Cd0.5625Mg0.4375Te/Cd0.9375Mg0.0625Te on Hg0.4375Cd0.5625Te(001) by ML-HSE06 + spin-orbit coupling (remark: this method failed a lab check) => ΔE$_c$ (Cd$_{0.9375}$Mg$_{0.0625}$Te relative to Cd$_{0.5625}$Mg$_{0.4375}$Te) -0.36 eV
In$_{0.25}$Al$_{0.75}$As$_{0.3125}$Sb$_{0.6875}$/AlSb, pseudomorphic on GaSb(001) by ML-HSE06 + spin-orbit coupling (remark: this method failed a lab check) => ΔE$_c$ (AlSb relative to In$_{0.25}$Al$_{0.75}$As$_{0.3125}$Sb$_{0.6875}$) 0.09 eV
In$_{0.8125}$Ga$_{0.1875}$As/In$_{0.0625}$Al$_{0.9375}$As$_{0.5}$Sb$_{0.5}$, pseudomorphic on AlAs(001) by ML-HSE06 + spin-orbit coupling (remark: this method failed a lab check) => ΔE$_c$ (In$_{0.0625}$Al$_{0.9375}$As$_{0.5}$Sb$_{0.5}$ relative to In$_{0.8125}$Ga$_{0.1875}$As) 0.67 eV
Al$_{0.6875}$Ga$_{0.3125}$P/Al$_{0.5625}$Ga$_{0.4375}$P, pseudomorphic on GaAs(110) by ML-HSE06 + spin-orbit coupling (remark: this method failed a lab check) => ΔE$_c$ (Al$_{0.5625}$Ga$_{0.4375}$P relative to Al$_{0.6875}$Ga$_{0.3125}$P) 0.05 eV